crystal & symmetry & system & theory & remark & result \\
\hline
Cs$_2$NaInSb$_2$ (cesium sodium indium antimonide) & Ibam, no. 72 & neutral sodium vacancy (VNa), Na-rich & ML-r2SCAN+rVV10 & - & energy of formation 1.75 eV \\
MgCN$_2$ & P6$_3$/mmc, no. 194 & substitutional indium impurity at the nitrogen site (InN) & ML-r2SCAN with HSE06 band edges & further charges may be stable & (0/−) level relative to the valence band maximum 3.42 eV \\
Rh dissolved in Ni at 750 K & - & - & ML-DFT (r2SCAN) & - & Gibbs energy of GB segregation -0.24 eV \\
Cu$_2$SiSe$_3$(010) (Cc) on BaTiO$_3$(010) (Amm2) & - & - & ML-r2SCAN+rVV10 with HSE06 band edges & - & valence band discontinuity ΔE$_v$ (positive if higher in Cu$_2$SiSe$_3$) 3.04 eV \\
Sc(0001) contact to ML GaS & - & - & ML-r2SCAN+rVV10 with HSE06 band edges & this method failed a lab check & φ$_{Bn}$ 1.62 eV \\
CaHfO$_3$/LaY$_{0.25}$Al$_{0.75}$O$_3$ heterojunction, strained to BiScO$_3$ (001) & - & - & an ML model of a dielectric-dependent hybrid+SOC & this method failed a lab check & conduction band discontinuity ΔE$_c$ (positive if higher in LaAl$_{0.75}$Y$_{0.25}$O$_3$) -0.06 eV \\
HfNi$_2$Ga in contact with diamond(001) & - & - & ML-DFT (r2SCAN) & - & interfacial energy 3.75 J m⁻² \\
Cd-In compound CdIn$_7$ & Fm-3m, no. 225 & (110) slab & ML-DFT (r2SCAN) & - & WF 3.97 eV \\
Ni-Mg-Cu compound Ni$_3$MgCu$_4$ & R-3m, no. 166 & - & ML-DFT (r2SCAN) & - & plasma frequency 4.90 eV \\
Sc$_5$Ge$_3$N & P4/ncc, no. 130 & - & ML-DFT-PBEsol & - & E$_{form}$ -1.14 eV/atom \\
Ti-Mn compound TiMn$_3$ & Pbcn, no. 60 & - & ML-r2SCAN+rVV10 & - & bulk modulus K 81 GPa \\
amorphous Si76Zr14Al6B4 oxynitride with 36% N & - & - & ML-r2SCAN+rVV10 & a learned potential made the glass & energy of formation -2.28 eV/atom \\